hexagonal PmAuHg [#194] was studied in ML-r2SCAN, where its volume equals 24 Å3/atom. Within ML-r2SCAN, tetragonal Sr3Co2Pt [#123] (remark: probably metallic, and in good metals electrons carry most of the heat) is found to have a minimum lattice contribution to the thermal conductivity of 0.43 W/m-K.